Estimates, from a fitted model

Table. ML-estimated band gap E_g [eV].
MnFeMo₃S₈: 0.64
Cu₀.₄₂Bi₁.₈Sb₀.₂Se₃: 0.62
Sb0.2Bi1.8S3: 1.26
In₀.₉₆Ga₀.₀₄As: 0.44
Ga₀.₇Fe₁.₃O₃: 2.17
Cd₀.₅In₂.₂₅Ag₀.₂₃₇₅Cu₀.₀₁₂₅Te₄: 0.74
BeTe0.2S0.8: 3.51
WSe1.92S0.08: 1.62
CsTa₂O₆: 3.85
Ca₂Ba₀.₅Sr₀.₅O₂Cl₂: 5.82
Cu₃Sb₀.₁₉Sn₀.₈₁S₄: 1.00
Sr3Li8AgP5: 1.83
Zn₀.₉₇Lu₀.₀₃SiAs₂: 1.77
Fe₉Ag₂Bi₃CO₂₁: 2.02
CrSeF: 1.57
KCdBiSe₃: 1.30